# A fitted model's guesses for materials that may not exist

At the ML-r2SCAN meta-GGA level, tetragonal AlSc5Se4 [I4/m] shows an Im ε_inter at ħω = 1.5 eV of 14. According to ML-r2SCAN meta-GGA, orthorhombic Sr3Ga4Ni3Pt4Au3 [Amm2] has an Im ε_inter at ħω = 1.5 eV of 24. According to ML-r2SCAN meta-GGA, orthorhombic Ta6Mo5Si [Immm] has an Im ε_inter at ħω = 1.5 eV of 36. At the ML-r2SCAN meta-GGA level, trigonal Sc3NCo2 [P-3m1] shows an Im ε_inter at ħω = 1.5 eV of 17.